{"compound": "Sc4NiSi8 (scandium nickel silicide)", "space_group": "#25", "system": "(001) facet", "method": "ML-DFT-r2SCAN", "workfunction [eV]": 4.58}
{"compound": "La-Hf-Cu compound LaHfCu10", "space_group": "#47", "system": "(102) facet", "method": "ML-DFT-r2SCAN", "workfunction [eV]": 3.74}